# Neural-network predictions for real and hypothetical materials (not simulated directly)

Calculations on I4/mmm In(101) on F-43m TiNiSn(110) with ML-r²SCAN+rVV10 (remark: this method failed a lab check) yield a W_sep of 2.06 J m⁻².
With ML-r2SCAN, we obtain for a neutral vacant bismuth site (Vac_Bi) in monoclinic Sr2Bi2S2Te3 (C2/m) (at the Bi-rich extreme) a formation energy E_f of 2.83 eV.
With ML-r²SCAN+rVV10, we obtain for the (110) facet of tetragonal Tl2GaAlS4 (thallium gallium aluminum sulfide) (I-42m) a valence band maximum below the vacuum level of 4.91 eV.
Calculations on a single Al ↔ Ni site swap in cubic NiAl intermetallic (Pm-3m) (charge: 0) with ML-r2SCAN yield a ΔE for site exchange of a nearby atom pair of 2.28 eV.
Calculations on the (100) facet of orthorhombic Pd3CuGa intermetallic (Cmcm) with ML-r²SCAN+rVV10 yield an E_surf of 1.87 J m⁻².
With ML-r2SCAN, we obtain for tetragonal SrCa2BiN3 (strontium calcium bismuth nitride) (I-42m) a hole effective mass m_p* of 1.03 m_e.
With ML-HSE06, we obtain for RbGaSiO4 (P63) an electronic dielectric constant of 2.48.
Calculations on monoclinic InAlCl4 (indium aluminum chloride) (C2/c) with ML-r2SCAN yield a B_0 of 9.5 GPa.
Calculations on the a-Al2O3–W3Ti interface with ML-r2SCAN (remark: a learned potential made the glass) yield an ideal work of separation with unrelaxed surfaces of 2.98 J m⁻².
With ML-r²SCAN+rVV10 with HSE06 band edges, we obtain for interstitial H in Al8BC6N (P3m1) (remark: further charges may be stable) an acceptor level (0/-1) above E_v of 1.30 eV.
With ML-r²SCAN+rVV10, we obtain for amorphous aluminum silicon titanium oxynitride (Al0.73Si0.21Ti0.06O1.129N0.337) (remark: a learned potential made the glass) a density of 3.10 g/cm^3.
Calculations on triclinic Zn6Ga4Hg3Te15 (zinc gallium mercury telluride) (P-1) with ML-HSEsol yield a total (electronic + ionic) dielectric constant of 12.4.
Calculations on the (101) facet of triclinic SrCl6F2 (P-1) with ML-r²SCAN+rVV10 yield an E_surf of 0.19 J m⁻².
With ML-r2SCAN, we obtain for Pd15PtIn4 (R-3m) a ħω_p of 3.50 eV.
With ML-r²SCAN+rVV10, we obtain for amorphous ZrGeOx (Zr:Ge = 57:43) (remark: a learned potential made the glass) a formation energy of -2.82 eV atom⁻¹.
With ML-r²SCAN+U+rVV10, we obtain for CdCoPuO6 (P-31c) a predicted band gap of 1.41 eV.
Calculations on Y2TiNiAu2O7 (P21/c) with ML-r²SCAN+rVV10 yield a conduction-band effective mass of 1.35 m_e.
With ML-r²SCAN+rVV10, we obtain for a gallium arsenide (110)/copper(100) junction, coincidence cell 4 (remark: this method failed a lab check) a W_sep of 1.75 J m⁻².
With ML-r2SCAN, we obtain for the (001) facet of tetragonal HfTiSi (hafnium titanium silicide) (I4/mmm) a work function Φ of 3.24 eV.
With ML-r2SCAN, we obtain for the (01-18) facet of rhombohedral Fr3TlI4 (francium thallium iodide) (R-3m) a valence band maximum below the vacuum level of 5.25 eV.
Calculations on amorphous Zn79Sn16S5 oxide with ML-r²SCAN+rVV10 (remark: a learned potential made the glass) yield a formation energy of -1.66 eV atom⁻¹.
Calculations on Ag3Mg2(PO4)3 (C2/c) with ML-r2SCAN yield a predicted band gap of 0.41 eV.
With ML-r²SCAN+rVV10, we obtain for a gold(100)/calcium oxide (100) junction (remark: this method failed a lab check) a W_sep of 0.87 J m⁻².
With ML-r2SCAN, we obtain for KAl2In3As3 (Fmm2) a B_0 of 38.3 GPa.
With ML-r²SCAN+U, we obtain for orthorhombic Na2ZnMnF8 (sodium zinc manganese fluoride) (Cmmm) a predicted band gap of 2.51 eV.
With ML-r²SCAN+rVV10 with HSE06 band edges, we obtain for SrGa2Te4(010) contacted by CoPt(001) (remark: this method failed a lab check) an n-type Schottky barrier of -0.10 eV.
Calculations on orthorhombic CaZn2In2 intermetallic (Pbcm) with ML-r2SCAN yield a predicted band gap of 0.00 eV.
With ML-RPBE, we obtain for the (001) facet of tetragonal SmTiPd intermetallic (P4/nmm) a RPBE-calculated nitrogen adsorption energy ΔE_N* of -1.67 eV.
Calculations on the titanium carbide (100)/monolayer tin diselenide contact with ML-r²SCAN+rVV10 yield a work of separation without relaxation of 0.62 J m⁻².
With ML-r²SCAN+rVV10, we obtain for the (001) facet of monoclinic RbCuTe (rubidium copper telluride) (C2/m) a valence band maximum below the vacuum level of 1.95 eV.
Calculations on a La2Ni3 contact to 3C-SiC(110) with ML-r2SCAN yield an interface energy E_int of 1.26 J m⁻².
With ML-HSE06+SOC, we obtain for In0.75Ga0.25As/Zn0.5Cd0.5Se on ZnSe(110) (remark: this method failed a lab check) an E_c(second layer) - E_c(first layer) of 0.24 eV.